* AuGe$_{4}$Sr$_{3}$ [P$\bar{6}$, #174]: ML-r2SCAN meta-GGA formation energy -0.70 eV per atom
* AgGeRhS$_{4}$ [Imma, #74]: ML-HSE06+D3 formation energy -0.48 eV per atom
* TaScC [P4/nmm]: ML-r2SCAN meta-GGA formation energy -0.60 eV per atom
* In$_{5}$LiTe$_{8}$ [C2, #5]: ML-HSE06 hybrid DFT formation energy -0.54 eV per atom